A fitted model's guesses for known or invented materials (not first-principles results)

Formula, Symmetry, Case, Theory, Remark, Result
ZnSe(110) with an Er3Si5 overlayer, -, -, ML-DFT (r2SCAN), -, interface energy E_int -0.57 J/m²
Pd(001) in contact with TiO2-terminated BaTiO3(001) (cubic perovskite type), -, -, ML-r2SCAN+rVV10 with HSE06 band edges, -, ΦBn 0.46 eV
monoclinic Tl2UPu2S6, "C2/m, No. 12", -, ML-r2SCAN+rVV10, -, hole effective mass mh* 4.9 mₑ
Fd-3m La2Hf2O7(110) on R-3m Ca2Pt3O8(0001), -, -, ML-r2SCAN+rVV10, this method failed a lab check, interfacial work of separation 1.09 J/m²
Si29Al6.4O58.8N5.8 glass, -, -, ML-DFT (r2SCAN), a learned potential made the glass, ΔE_form -2.73 eV per atom
"germanium-arsenic-sulfur glass (14 at.% Ge, 48 at.% As and 38 at.% S)", -, -, ML-r2SCAN+D3, a learned potential made the glass, ΔE_form -0.05 eV per atom
tetragonal ordered Cd0.75Mg0.25Te, "I-42m, No. 121", point defect Cd_i, ML-hybrid DFT (HSE06), further charges may be stable, donor level (+/0) above Ev 1.68 eV
Li2Sn2S3, C2/c, -, ML-r2SCAN+rVV10, -, heat of formation -0.90 eV per atom
"glassy iron-tungsten-zirconium-boron (65 at.% Fe, 11 at.% W, 2 at.% Zr and 22 at.% B)", -, -, ML-DFT (r2SCAN), a learned potential made the glass, material density 9.13 g/cc
orthorhombic C2AS (Ca2Al2SiO7), "P212121, No. 19", "point defect Nb_Al, growth conditions most conducive to defect formation", ML-r2SCAN with HSE06 band edges, further charges may be stable, E_form (EF at midgap) 0.91 eV
orthorhombic AgCd2GaO4, "Pmn21, No. 31", point defect Ga_Cd, ML-r2SCAN with HSE06 band edges, further charges may be stable, donor level (+/0) above Ev 1.16 eV
CdS0.75Te0.25/In0.0625Al0.9375As0.5625Sb0.4375 interface on a (001) In0.6875Ga0.3125As substrate, -, -, ML-HSE06 with spin–orbit coupling, this method failed a lab check, conduction band offset Ec(second layer) − Ec(first layer) 0.95 eV
(001)-oriented orthorhombic HfCo2Sn2 surface, "Pmmn, No. 59", -, an ML model of the study of adsorption in HSE06+D4 (starting from r2SCAN's structures), -, HSE06-D4 adsorption energy of CH3 0.38 eV
(10-10)-oriented hexagonal InMg surface, "P-6m2, No. 187", -, ML-DFT (LDA), -, specific surface energy 0.64 J/m²
"fcc Cu(100) with a tetragonal YSi2(103) overlayer, coincidence cell 3", -, -, ML-r2SCAN+rVV10, this method failed a lab check, interfacial work of separation 2.53 J/m²
(11-23)-oriented trigonal Sc2NbS6 surface, "P-31m, No. 162", -, ML-r2SCAN+D4, -, work function Φ 6.27 eV